Machine-learning estimates, not calculations

compound  space group  case  functional  remark  result
beta-Ga2O3  -  single Re atom replacing Ga and interstitial C side by side  ML-estimated HSE06  shallow levels aren't counted  E_C − ε(+5/+4) 3.13 eV
cubic Y2O3  Ia-3  Si on Y's site next to interstitial Ni  ML-estimated HSE06  shallow levels aren't counted  depth of the -2/-3 level below the CBM 0.19 eV
w-AlN  -  Ti on Al's site next to interstitial Ni  surrogate HSE06  shallow levels aren't counted  transition level below conduction band (+1/0) 2.19 eV
SiGe, ordered as zinc blende (the real alloy is random)  -  Na atom at an interstitial site beside S on the Ge site  surrogate HSE06  shallow levels aren't counted  energy of the +3/+2 transition below the conduction band bottom 1.03 eV
zinc-blende GaAs  -  Cu on Ga's site next to Mo on Ga's site  surrogate HSE06  shallow levels aren't counted  ε(-1/-2) measured down from the conduction band edge 0.08 eV
2H-MoS2  P63/mmc  single Hf atom replacing Mo in the first coordination shell of Ca occupying one Mo site  surrogate HSE06  shallow levels aren't counted  transition level below conduction band (-2/-3) 0.1 eV
cuprite Cu2O  -  Be_Cu-Na_Cu complex  estimated HSE06  shallow levels aren't counted  depth of the 0/-1 level below the CBM 0.02 eV
InGaZnO4  P2/m  nearest-neighbour pair of a vacant In site and the Mn_Ga substitutional defect, an ordered alloy  estimated HSE06  shallow levels aren't counted  -1/-2 transition level relative to the CBM (downward) 1.54 eV
Si2N2O  Cmc21  V_N-V_N complex  estimated HSE06  shallow levels aren't counted  transition level below conduction band (+1/0) 4.32 eV
monoclinic ZrO2  -  F_i defect directly beside one Fe atom in an interstitial position  ML-HSE06  shallow levels aren't counted  depth of the -1/-2 level below the CBM 0.03 eV
rutile GeO2  -  As on Ge's site next to interstitial Cu  ML-estimated HSE06  shallow levels aren't counted  +2/0 transition level relative to the CBM (downward) 0.84 eV
monoclinic HfO2  -  Mn_Hf-S_O pair  estimated HSE06  shallow levels aren't counted  +2/+1 transition level relative to the CBM (downward) 3.81 eV